Surrogate-model predictions

formula; theory; remark; result
Ca(111) on HfN(001) (rock salt structure); surrogate r2SCAN+rVV10; this method has passed no lab check, and failed one on pairs that react; separation work 1.45 J/m²
P4/nmm LaOF(100) on a Fd-3m Mg2GeO4(110) substrate; surrogate r2SCAN+rVV10; -; ideal work of separation (W_sep) 1.63 J/m²
P6222 NbSi2(10-10) on Pnma BaCl2(100); surrogate r2SCAN+rVV10; this method failed a lab check: work of separation; ideal work of separation (W_sep) 0.76 J/m²
Ti(0001)/tungsten carbide-structured TaN(10−10) interface; surrogate r2SCAN+rVV10; this method has passed no lab check, and failed one on pairs that react; separation work 4.51 J/m²